ML-r²SCAN with HSE06's shift gives non-crystalline B$_{0.5}$Si$_{0.41}$Ca$_{0.09}$O$_{1.66}$ (remark: a learned potential made the glass; this method failed a lab check) an index of refraction at 633 nm of 1.49.